Every entry in this file is a machine-learned estimate of what the listed functional would return, not a calculated or measured result. Some random noise has been added.

The predicted work of separation after relaxation for TiAl(101) deposited over 8.0 atoms/nm² of Ti on Hf-ended orthorhombic perovskite-type SrHfO3(010) (remark: this method failed a lab check: a work of adhesion's change between two substrates), using estimated r2SCAN+rVV10, is 1.8 J/m2.
This section concerns an overlayer of Ag(001) on IrO2(100) (rutile structure) with 1/3 ML of B at the buried interface (remark: not checked against measurements), whose interfacial work of separation in estimated r2SCAN is about 0.5 J/m2.
The relaxed work of separation (cost per unit area of detaching the film, with the impurity on the more favourable face) that estimated r2SCAN+rVV10 assigns to Ir(111) in contact with rock salt-type TiN(110) across an interface containing 1.1e15 B atoms per square centimetre (remark: this method has passed no lab check, and failed one on pairs that react) is 5.0 J/m2.
Here the relaxed work of separation (impurity left on the energetically preferred surface) for the Ce(001)-on-anti-CdI2-type Ta2C(01-11) interface carrying 7.7 atoms/nm² of B (remark: not checked against measurements) is given by estimated r2SCAN as about 3.3 J/m2.
The estimated r2SCAN data give the work of separation (relaxed separated slabs minus the joined interface, per unit area, with the impurity on its preferred side) for Cr(110) on rock salt-type VC(001) with B impurities at 1.3e15 cm⁻² trapped beneath the film (remark: not checked against measurements) as 2.36 J/m².
Within the estimated r2SCAN approximation, the work of adhesion (energy per area to part the interface into relaxed surfaces, leaving the impurity where the energy is lower) for the interface between NiAl(110) and WSi-ended W5Si3-type W5Si3(110) containing Cr at 1/4 monolayer coverage (remark: not checked against measurements) takes the value 2.52 J/m2.
Q: What is the estimated r2SCAN relaxed separation work for Al3Sc(111) on TiSi2(111) (C49 structure) with O at a coverage of 0.62 ML where the two meet (remark: not checked against measurements)? A: 0.6 J/m².
We consider W(110)/Si-ended CoSi(111) (FeSi structure) with 13.1 atoms/nm² of Ti between film and substrate (remark: this method has passed no lab check, and failed one on pairs that react), for which the estimated r2SCAN+rVV10 interfacial work of separation is 5.1 J/m².
Using estimated r2SCAN+rVV10, we find that the work of separation (relaxed, with the impurity staying on whichever surface gives the lower energy) for Ca(111) in contact with B-ended W2B(001) (CuAl2 structure) across an interface containing 1.2e15 atoms/cm² of H (remark: this method has passed no lab check, and failed one on pairs that react) is 1.35 J/m².
Within estimated r2SCAN+rVV10, the relaxed separation work (lower of the values for leaving the impurity on the film or on the substrate) for the Bi(0001)/Ta2C(01-12) (anti-CdI2 structure) boundary decorated with a sheet density of 1.3e15 S atoms per cm² (remark: this method has passed no lab check, and failed one on pairs that react) comes to about 0.5 J/m2.
